Machine-learning estimates, not calculations

[ML-predicted DFT-HSE06] monoclinic hafnium oxide (P21/c), nearest-neighbor In_Hf–C_i pair (remark: shallow levels aren't counted): transition level above valence band (-1/-3) = 3.89 eV
[ML-predicted DFT-HSE06] bixbyite indium oxide, nearest-neighbor Re_In–H_i pair (remark: shallow levels aren't counted): transition level above valence band (+5/+4) = 1.11 eV
[ML-predicted DFT-HSE06] alpha-Al2O3 (R-3c), C on O's site next to Sn on Al's site (remark: shallow levels aren't counted): transition level above valence band (+1/0) = 2.84 eV
[ML-predicted DFT-HSE06] monoclinic zirconia, nearest-neighbor Ba_Zr–Mo_Zr pair (remark: shallow levels aren't counted): transition level above valence band (+2/0) = 1.11 eV